# Learned estimates of DFT results for real and hypothetical materials

We ran ML-HSE06 + spin-orbit coupling on In0.4375Ga0.5625As/In0.5Al0.5As0.5Sb0.5 on InP(001) (remark: this method failed a lab check) and found that its valence band step from In$_{0.5}$Al$_{0.5}$As$_{0.5}$Sb$_{0.5}$ to In$_{0.4375}$Ga$_{0.5625}$As is -0.31 eV.